Machine-learning estimates, not calculations

## HfO2 (space group Pca21), 1NN complex of Lu occupying one Hf site with the Sn-on-Hf substitution
ML-estimated HSE06 results
pair binding energy (Lu_Hf(+1) + Sn_Hf(0) → Lu_Hf–Sn_Hf(+1)): 0.19 eV